Values estimated by a neural network for materials that may not exist (not first-principles results):

Calculations on a film of rhombohedral LiRhO2 (10-14) on cubic NaBr (100) with ML-r2SCAN+rVV10 (remark: this method failed a lab check) yield a work of separation (WoS) of 0.6 J/m².
With ML-r2SCAN+rVV10, we obtain for a film of zinc-blende AgI (111)B on trigonal SnSe2 (0001) (remark: this method failed a lab check) a work of separation (WoS) of 0.3 J/m².
With ML-r2SCAN+rVV10, we obtain for a film of cubic Ta3Al2C (110) on fluorite-type RaF2 (110) (remark: this method failed a lab check) a work of separation (WoS) of 1.0 J/m².
With ML-r2SCAN+rVV10, we obtain for I4/mcm Ni2B(101) on F-43m CuI(100) (remark: this method failed a lab check) a work of separation (WoS) of 1.5 J/m².
With ML-r2SCAN+rVV10, we obtain for a film of TiAl3-type NbGa3 (001) on trigonal GeO2 (10-11) (remark: this method failed a lab check) a work of separation (WoS) of 2.0 J/m².
Calculations on Pm-3m TbHg(110) on Fd-3m La2Hf2O7(110) with ML-r2SCAN+rVV10 (remark: this method failed a lab check) yield a work of separation (WoS) of 1.2 J/m².
With ML-r2SCAN+rVV10, we obtain for a film of cubic ThO2 (111) on orthorhombic CdP2 (010) (remark: this method failed a lab check) a work of separation (WoS) of 0.6 J/m².
With ML-r2SCAN+rVV10, we obtain for I4/mmm Ba2SnO4(001) on C2/m AlWO4(20-1) (remark: this method failed a lab check) a work of separation (WoS) of 0.5 J/m².
Calculations on a film of tetragonal Pt2Si (101) on hexagonal MoTe2 (0001) with ML-r2SCAN+rVV10 (remark: this method failed a lab check) yield a work of separation (WoS) of 0.9 J/m².
With ML-r2SCAN+rVV10, we obtain for a film of wurtzite-stannite Cu2MgSiS4 (110) on tetragonal ZrAl3 (001), coincidence cell 2 (remark: this method failed a lab check) a work of separation (WoS) of 1.2 J/m².
Calculations on a film of rock-salt ThGe (100) on orthorhombic ZrTe5 (010) with ML-r2SCAN+rVV10 (remark: this method failed a lab check) yield a work of separation (WoS) of 0.6 J/m².
Calculations on a film of tetragonal SnF4 (001) on L-Mg2NF (001) with ML-r2SCAN+rVV10 (remark: this method failed a lab check) yield a work of separation (WoS) of 0.9 J/m².